ML estimates for possibly hypothetical materials (not first-principles results).

Crystal  Symmetry  Case  Theory  Remark  Result
Fe₄GaAlGeSi₂  P4/nmm  (112)-oriented surface  ML-r²SCAN  -  surface energy γ 1.64 J m⁻²
Nb₂VGaC₂  Cm  (010)-oriented surface  ML-RPBE  -  C adsorption energy (RPBE) 1.63 eV
Sn₄Ge₂O₇  Cmc2₁  -  ML-HSE06  -  estimated bandgap 2.53 eV
c-BN(110)/Ag₃In interface  -  -  ML-r2SCAN with HSE06 band edges  this method failed a lab check  Schottky barrier to the conduction band 1.98 eV